# Learned estimates of DFT results for possibly hypothetical materials (not first-principles results)

## film of cubic NaCl(100) on orthorhombic PtF4(110)
ML-r2SCAN+rVV10 results
remark: this method failed a lab check
work of separation W_sep: 0.54 J m-2

## Zn30SnSe21S11 (Cm)
ML-r2SCAN results
elastic shear modulus: 29.9 GPa

## Pm-3m HoMg(111) on C2/c Ta2O5(100)
ML-r2SCAN+rVV10 with HSE06 band edges results
remark: this method failed a lab check; 4f levels left out
electron barrier height: 0.32 eV

## Tl2AgMnAu6 (P21/c)
ML-r2SCAN+U+rVV10 results
predicted bandgap: 0.00 eV

## NdTa7O19 (P-42m)
ML-r2SCAN+rVV10 results
remark: 4f levels left out
predicted bandgap: 3.31 eV

## GaAs0.125Sb0.875/AlSb heterostructure on a (001) In0.375Ga0.625As substrate
ML-HSE06 + SOC results
remark: this method failed a lab check
CBO (AlSb relative to GaAs0.125Sb0.875): -0.10 eV

## 2L-AuTeCl
ML-r2SCAN+rVV10 results
remark: this method failed a lab check
ideal work of separation: 0.272 J m-2

## GaVO4 (I-43d)
ML-r2SCAN+U results
predicted bandgap: 4.10 eV

## phosphorus-nitrogen-oxygen-hydrogen glass (77 at.% P, 12 at.% N, 5 at.% O and 6 at.% H, 2.493 g/cm3)
ML-r2SCAN+rVV10 results
remark: a learned potential made the glass
energy of formation: -0.09 eV/atom

## Rb4PdSi2O7 (P-1)
ML-HSE06 results
predicted bandgap: 3.93 eV

## Cd3ZnTe4 (I-42m), lithium substituting for zinc
ML-r2SCAN+rVV10 with HSE06 band edges results
remark: further charges may be stable
acceptor ionization energy (0/1−): 0.04 eV

## La3CuSiS7 (P63), zirconium substituting for lanthanum, in the growth that favours it most
ML-r2SCAN with HSE06 band edges results
remark: further charges may be stable
midgap formation energy: 0.84 eV

## P6/mmm Li3N(10-10) on Fm-3m PbTe(110)
ML-r2SCAN+rVV10 with HSE06 band edges results
VBO (Li3N relative to PbTe): 0.14 eV

## amorphous SiO2/HfO2 with an oxide layer of 50% Hg and 50% Mg
ML-r2SCAN results
remark: a learned potential made the glass; this method failed a lab check; the HfO2 is largely crystalline
change in threshold voltage: -0.650 V

## Sr2MgH2Se2 (I4/mmm)
ML-HSE06 results
predicted bandgap: 3.37 eV

## CaGa2O4 (Pna21), O migration by the vacancy mechanism, charge: -2, path: the easiest
ML-r2SCAN on a learned potential's paths results
E_m: 0.67 eV